Estimates for ideal, clean interfaces

At the ML-predicted r2SCAN+rVV10 level, orthorhombic Sr<sub>3</sub>SiO(010)/cubic PbSe(100) shows a work of separation W<sub>sep</sub> of 1.27 J/m². According to ML-predicted r2SCAN+rVV10, P63/mmc Ru2B3(10-12) on P42/mnm MgF2(100) (remark: this method failed a lab check: work of separation) has a work of separation W<sub>sep</sub> of 0.75 J/m². According to ML-predicted r2SCAN+rVV10, tetragonal NbPd<sub>3</sub>(001)/tetragonal LiOH(001) (remark: this method failed a lab check: work of separation) has a work of separation W<sub>sep</sub> of 0.67 J/m². According to ML-predicted r2SCAN+rVV10, Ca(111) on Al-ended Nb2AlC(0001) (211 MAX structure) (remark: this method has passed no lab check, and failed one on pairs that react) has a work of separation W<sub>sep</sub> of 1.84 J/m². According to ML-predicted r2SCAN+rVV10, rhombohedral Ni<sub>3</sub>Se<sub>2</sub>(11-20)/cubic Ca<sub>2</sub>Nb<sub>2</sub>O<sub>7</sub>(110) (remark: this method failed a lab check: work of separation) has a work of separation W<sub>sep</sub> of 1.04 J/m². At the ML-predicted r2SCAN+rVV10 level, I4/mmm Hf3Te2(001) on P21/m Pt6Si5(001) shows a work of separation W<sub>sep</sub> of 0.92 J/m². According to ML-predicted r2SCAN+rVV10, Pnma TiSi(001) on P63/mmc Hf(10-11) has a work of separation W<sub>sep</sub> of 3.58 J/m². According to ML-predicted r2SCAN+rVV10, rhombohedral Zr<sub>3</sub>O(0001)/tetragonal Ba<sub>2</sub>SnO<sub>4</sub>(001) (remark: this method failed a lab check: work of separation) has a work of separation W<sub>sep</sub> of 1.23 J/m². At the ML-predicted r2SCAN+rVV10 level, the Pd(001)/rhombohedral MoB2-type MoB<sub>2</sub>(10−14) interface (remark: this method has passed no lab check, and failed one on pairs that react) shows a work of separation W<sub>sep</sub> of 3.97 J/m². At the ML-predicted r2SCAN+rVV10 level, trigonal BaZnO<sub>2</sub>(0001)/tetragonal Ba<sub>2</sub>CaWO<sub>6</sub>(101) shows a work of separation W<sub>sep</sub> of 1.78 J/m². At the ML-predicted r2SCAN+rVV10 level, cubic NiAl(110)/rhombohedral CaCN<sub>2</sub>(11-20) (remark: this method failed a lab check: work of separation) shows a work of separation W<sub>sep</sub> of 0.67 J/m². According to ML-predicted r2SCAN+rVV10, Pm-3m FeCo(110) on Cmcm YGe3(021) has a work of separation W<sub>sep</sub> of 3 J/m². According to ML-predicted r2SCAN+rVV10, hexagonal Ti(10-10)/monoclinic Lu<sub>2</sub>Si<sub>2</sub>O<sub>7</sub>(010) (remark: this method failed a lab check: work of separation) has a work of separation W<sub>sep</sub> of 2.24 J/m². At the ML-predicted r2SCAN+rVV10 level, hexagonal WN(0001)/cubic LuPd(111) shows a work of separation W<sub>sep</sub> of 5.06 J/m². According to ML-predicted r2SCAN+rVV10, orthorhombic Cu<sub>2</sub>GeTe<sub>3</sub>(010)/cubic HoRh(110) has a work of separation W<sub>sep</sub> of 1.81 J/m². According to ML-predicted r2SCAN+rVV10, orthorhombic PdGe(101)/tetragonal NbRu(110) has a work of separation W<sub>sep</sub> of 3.77 J/m². According to ML-predicted r2SCAN+rVV10, rhombohedral Sb<sub>2</sub>Te<sub>3</sub>(0001)/monoclinic PbTi<sub>3</sub>O<sub>7</sub>(001) has a work of separation W<sub>sep</sub> of 0.3 J/m². According to ML-predicted r2SCAN+rVV10, the Ir(001)/rutile-type IrO<sub>2</sub>(100) interface (remark: this method has passed no lab check, and failed one on pairs that react) has a work of separation W<sub>sep</sub> of 3.47 J/m². At the ML-predicted r2SCAN+rVV10 level, monoclinic GdTaO<sub>4</sub>(010)/rhombohedral SmSI(0001) shows a work of separation W<sub>sep</sub> of 0.26 J/m². At the ML-predicted r2SCAN+rVV10 level, hexagonal YB<sub>2</sub>(11-20)/tetragonal CuAlS<sub>2</sub>(101) (remark: this method failed a lab check: work of separation) shows a work of separation W<sub>sep</sub> of 1.95 J/m². At the ML-predicted r2SCAN+rVV10 level, Pm-3m YbHg(111) on Fm-3m ThN(100) shows a work of separation W<sub>sep</sub> of 1.55 J/m². According to ML-predicted r2SCAN+rVV10, Pm-3m HoMg(100) on P63/mmc Mg(0001) has a work of separation W<sub>sep</sub> of 1.62 J/m². According to ML-predicted r2SCAN+rVV10, cubic NiSi<sub>2</sub>(111)/hexagonal MoN(11-20) has a work of separation W<sub>sep</sub> of 2.73 J/m². At the ML-predicted r2SCAN+rVV10 level, tetragonal NbGa<sub>3</sub>(112)/tetragonal CuAu(001) shows a work of separation W<sub>sep</sub> of 3.07 J/m².